Estimates, from a fitted model

ML-estimated coefficient of thermal conductivity [W/mK]
P63mc GeC is 443
BeAl1.98Mo0.02Se4 is 5.0
FeGe2HO6 is 5.4
Cu1.84Tl0.16O is 1.82
KLiO is 3.04
VOsSb is 10.7
TbYS3 is 1.52
Zn0.05Mg0.95Se is 2.88